These calculated values have been blurred a little, so none is exact.

The electron barrier from the lower sheet into the upper obtained with approximate r2SCAN+rVV10 with HSE06 band edges for a bilayer with PtSe2 on top of HfS2 is 0.7 eV.
For WSeS on PtTeS, we find the approximate r2SCAN+rVV10 with HSE06 band edges electron barrier from the lower sheet into the upper to be about 1.46 eV.
Approximate r2SCAN+rVV10 with HSE06 band edges electron barrier from the lower sheet into the upper for GaSe on antimonene: -0.27 eV.
The approximate r2SCAN+rVV10 with HSE06 band edges value of the electron barrier from the lower sheet into the upper for a bilayer with In2Se3-oct on top of GeH (remark: unreliable, as it has next to no gap) is -1.22 eV.
At the approximate r2SCAN+rVV10 with HSE06 band edges level, the electron barrier from the lower sheet into the upper for a bilayer with GeSe on top of WS2 is about 0.67 eV.
